Properties predicted by machine learning for materials that may not exist (not simulated directly).

ML-r2SCAN predicts that the Mo1 N3 Sc2 (110) surface [Immm] has a workfunction of 2.64 eV.